formula	space group	method	result
F6 Ir1 Ni1	R-3	ML-HSE06 hybrid DFT	electronic dielectric constant 2.85
Ga4SnO8	C2/m	ML-r2SCANh	electronic dielectric constant 3.48
KCd6SmTe8	P-3m1	ML-r2SCAN meta-GGA	r2SCAN electronic dielectric constant 6.98
Ag2 Hg1 S4 Si1	I-42m	ML-r2SCAN and r2SCAN+rVV10	electronic dielectric constant 6.87
BaFeO4	I41/amd	ML-r2SCAN and HSE06	electronic dielectric constant 3.44
Y11CrF36	Pnnm	ML-r2SCAN meta-GGA	r2SCAN electronic dielectric constant 2.45
Al1 Mo1 S4	Cm	ML-HSE06 hybrid DFT	electronic dielectric constant 8.4
H2TeO4	P21/c	ML-HSE06 hybrid DFT	electronic dielectric constant 3.24
Ca4 O5 Zn1	I4	ML-r2SCANh	electronic dielectric constant 3.59
In1 Mg2 Nb1 O6	R3	ML-HSE06 hybrid DFT	electronic dielectric constant 3.96
KNaTiF6	C2/c	ML-r2SCAN meta-GGA	electronic dielectric constant 2.03
Cd1 K2 Na2 P2	R-3m	ML-HSE06 hybrid DFT	electronic dielectric constant 4.73
Al6 P32 Sn3 Zn17	P321	ML-r2SCAN meta-GGA	r2SCAN electronic dielectric constant 11.7
O15 Sr3 Ti1 V4	Pc	ML-r2SCAN meta-GGA	r2SCAN electronic dielectric constant 3.96
RbSr2IO6	R-3	ML-r2SCAN meta-GGA	electronic dielectric constant 2.97
Fr1 Pt2 Te3	R-3m	ML-r2SCAN and r2SCAN+rVV10	electronic dielectric constant 10.9
H4 Rb2 Zn1	Pnma	ML-HSE06 hybrid DFT	electronic dielectric constant 2.85
SrSn2S3	Imm2	ML-r2SCAN and r2SCAN+rVV10	electronic dielectric constant 11.8
Gd3Fe5O12	Ia-3d	ML-GGA-PBEsol	electronic dielectric constant 6.42
Li4FeSnO6	C2	ML-r2SCAN+U and HSE06	electronic dielectric constant 4.51
FeVO4	C2/m	ML-HSE06 hybrid DFT	electronic dielectric constant 5.34
As1 La3 O7	C2/m	ML-HSE06 hybrid DFT	electronic dielectric constant 3.47
Al1 Cu2 In1 Se4	I-4	ML-r2SCANh	electronic dielectric constant 7.39
In7 Mo1 P14 Se46 Tl7	P2/m	ML-r2SCAN and r2SCAN+rVV10	electronic dielectric constant 7.71
Ba1 Cl6 Pb2	P-1	ML-HSE06 hybrid DFT	electronic dielectric constant 3.81
Ge1 Si1 Te3	P-1	ML-r2SCAN meta-GGA	electronic dielectric constant 8.3
Ba1 O6 Pa2	C2/m	ML-r2SCAN meta-GGA	electronic dielectric constant 4.19
SnTi2O6	P21/c	ML-HSE06 hybrid DFT	electronic dielectric constant 5.08
Ba4 Hf3 O10	I4/mmm	ML-r2SCAN meta-GGA	r2SCAN electronic dielectric constant 4.19
Sr4Ca4Co3PdO12	R3	ML-HSE06 hybrid DFT	electronic dielectric constant 4.31
Na2 S6 Tm2 U1	C2/m	ML-HSE06 hybrid DFT	electronic dielectric constant 4.55
Mo1 O4 Tm1	I41/amd	ML-r2SCAN meta-GGA	r2SCAN electronic dielectric constant 4.57